La₇Rb₇O₃₀ (R3̄) by ML-PBEsol+U -> static dielectric constant ε_0 12.4
CsPbBi (C222₁) by ML-r2SCAN and r2SCAN+rVV10 -> static dielectric constant ε_0 18.3
ordered Ba₄Sn₀.₇₅Ge₂.₂₅O₁₀ (P2₁) by ML-r2SCAN meta-GGA -> static dielectric constant ε_0 16.0
Ag₂Sb₂GeS₆ (Pm) by ML-r2SCAN meta-GGA -> static dielectric constant ε_0 19.6
K₄Ga₃Ge₃O₁₂I (P4̄3n) by ML-r2SCAN meta-GGA -> static dielectric constant ε_0 6.22
CaAg₂GeS₄ (I4̄2m) by ML-r2SCAN and r2SCAN+rVV10 -> static dielectric constant ε_0 9.7
BaInBi (P3m1) by ML-HSE06 hybrid DFT -> static dielectric constant ε_0 31.6
IrSbS (P2₁3) by ML-r2SCAN and r2SCAN+rVV10 -> static dielectric constant ε_0 18.2
Pb₃TiO₅ (P2₁) by ML-r2SCAN meta-GGA -> static dielectric constant ε_0 19.7
Hg2SiSe4 (P-42m) by ML-r2SCANh -> static dielectric constant ε_0 15.7
Rb₂H₂Se (C2/c) by ML-r2SCAN and r2SCAN+rVV10 -> static dielectric constant ε_0 6.14
MgTi₃O₇ (Pnma) by ML-r2SCAN meta-GGA -> static dielectric constant ε_0 14.0
SrLiTaNbRuO₉ (P1̄) by ML-r2SCANh -> static dielectric constant ε_0 43.2
Rb2Na2SiO4 (Pbca) by ML-r2SCAN meta-GGA -> static dielectric constant ε_0 7.4
scandium disilicate (C2/m) by ML-r2SCAN meta-GGA -> static dielectric constant ε_0 10.1
CdSc₂S₄ (C2/m) by ML-r2SCAN and PBEsol+U -> static dielectric constant ε_0 22.2
Ba₂Sr₁₂CaS₁₅ (I4/mmm) by ML-r2SCAN and r2SCAN+rVV10 -> static dielectric constant ε_0 11.1
yttrium sesquitelluride (R3̄m) by ML-r2SCAN meta-GGA -> static dielectric constant ε_0 15.4
K₄CdI₆ (P4/mnc) by ML-r2SCAN and r2SCAN+rVV10 -> static dielectric constant ε_0 7.0
ordered Ca₀.₂₅Sr₀.₇₅O (Cmmm) by ML-r2SCAN meta-GGA -> static dielectric constant ε_0 18.9
ZnGa₂Te₂Se₂ (P1) by ML-r2SCAN meta-GGA -> static dielectric constant ε_0 10.8
ordered Al₀.₅Ga₀.₅O₂ (P2₁/c) by ML-r2SCAN+U and HSE06 -> static dielectric constant ε_0 11.1
Sr₂H₃Cl (P3̄m1) by ML-r2SCAN meta-GGA -> static dielectric constant ε_0 10.8
Na₂Au₂RuH₈ (Pbam) by ML-r2SCAN meta-GGA -> static dielectric constant ε_0 11.1
Cs₂BaW₂O₈ (C2/c) by ML-r2SCAN meta-GGA -> static dielectric constant ε_0 8.1
LiYCaWN₄ (P2₁/c) by ML-r2SCAN meta-GGA -> static dielectric constant ε_0 13.5
FeCu7O3F21 (C2) by ML-r2SCAN+U and HSE06 -> static dielectric constant ε_0 8.1
SnVO₄ (P2) by ML-r2SCAN meta-GGA -> static dielectric constant ε_0 29.6
La₆NiGe₂S₁₄ (P1) by ML-r2SCAN meta-GGA -> static dielectric constant ε_0 17.6
titanium(IV) carbonate (P2₁/c) by ML-r2SCAN meta-GGA -> static dielectric constant ε_0 20.9
Nd6Sn3I2Br4 (R3m) by ML-r2SCAN meta-GGA -> static dielectric constant ε_0 22.0
K₂MnV₂O₆Cl₂ (Cmm2) by ML-r2SCAN+U and HSE06 -> static dielectric constant ε_0 9.1